Surrogate-model predictions

Compound	System	Functional	Remark	Result
ferroelectric orthorhombic HfO<sub>2</sub>	Sn–Ta complex (Sn<sub>Hf</sub>–Ta<sub>Hf</sub>)	ML-HSE06	shallow levels aren't counted	transition level above valence band (-4/-5) 5.55 eV
bixbyite Y<sub>2</sub>O<sub>3</sub>	P–vacancy complex (P<sub>O</sub>–V<sub>O</sub>)	ML-predicted HSE06	shallow levels aren't counted	transition level above valence band (+5/+3) 1.65 eV